Surrogate-model predictions

ZnSe (space group F-43m), Sn migration by the interstitial mechanism, zinc-blende, charge 0 / estimated r²SCAN / migration barrier: 0.67 eV
MoS2 (space group P63/mmc), Si migration by the interstitial mechanism, bulk 2H, charge +4 / ML-predicted r²SCAN / migration barrier: 1.61 eV